# A fitted model's guesses for materials that may not exist

| Formula | Space group | System | Method | Remark | Result |
|---|---|---|---|---|---|
| Sr$_{2}$AlSn$_{2}$ | Ibam | - | ML-r²SCAN | - | free-carrier plasma frequency 2.45 eV |
| TaWPd$_{2}$(111) surface | Amm2 | - | ML-RPBE | - | E$_{ads}$(O) from RPBE -1.63 eV |
| Pd(001) on SrO-terminated SrTiO$_{3}$(001) (cubic perovskite type) | - | - | ML-r2SCAN+rVV10 | this method failed a lab check | work of separation 1.14 J/m2 |
| Hf$_{2}$Ti$_{4}$Tl$_{2}$InN$_{3}$ | I4mm | - | ML-r²SCAN | - | average linear thermal expansivity at room temperature 9.0 10⁻⁶/K |
| P-1 CaGe2O5(100) on Pm-3m KZnF3(100) | - | - | ML-r2SCAN+rVV10 with HSE06 band edges | - | band offset VBM(film) − VBM(substrate) 0.69 eV |
| Sb$_{5}$W$_{4}$ | I4/m | - | ML-r²SCAN | - | ρ(300 K) 75 micro-ohm cm |
| Al(111) on LiGaO$_{2}$(010) (β-NaFeO2 type) | - | - | ML-r2SCAN+rVV10 | this method failed a lab check | work of separation 1.59 J/m2 |
| IrRuSbO | P4/nmm | (114) surface | ML-r²SCAN | - | work function φ 4.74 eV |